- Fm-3m NaF(100) on Fm-3m PbSe(110): ML-r²SCAN+rVV10 with HSE06 band edges conduction band offset of the film with respect to the substrate 4.1 eV
- PtZr6Hf [No. 38]: ML-r2SCAN 550 nm reflectance 61 %
- Sr2PdSiSn4 [No. 38]: ML-r2SCAN ε″ (interband, 5 eV) 6.4
- BiFeK10F16 [No. 65]: ML-r²SCAN shifted to the HSE06 gap α_dir(589 nm) 0 per μm
- Ga12AuSc4 [No. 229]: ML-r2SCAN Debye temperature 325 K
- Al3Ru4Mo [No. 229]: ML-r2SCAN average volume per atom 14 Å3/atom
- BaAgSb(10-12) on magnesium oxide (100): ML-r²SCAN+rVV10 interface dipole 0.4 eV
- Y4Ba4At3ClO8 [No. 4]: ML-r2SCAN electron-polaron mass m_pol 0.9 m0